Q: What does ML-r2SCAN give for YCaN2 [P4mm]?
A: The formation energy is -1.24 eV per atom.

Task: estimate the ML-r2SCAN result for orthorhombic BaSeO4 [Pnma, No. 62] (at 300 K).
Answer: κ_lat without phonon-isotope scattering 0.83 W/mK

Task: estimate the ML-HSE06 result for rhombohedral AgNpO4 [R3, No. 146].
Answer: high-frequency dielectric constant ε_∞ 6.00

Task: estimate the ML-HSE06 + SOC result for Si0.65625Ge0.21875Sn0.125/GaAs0.5Sb0.5 on AlSb(001) (remark: this method failed a lab check).
Answer: valence-band offset (Si0.65625Ge0.21875Sn0.125 minus GaAs0.5Sb0.5) 0.02 eV